Machine-learning estimates for possibly hypothetical materials (not calculations).

According to ML-DFT-PBEsol, Ti4CoGa (No. 124) has a bulk modulus B0 of 137 GPa.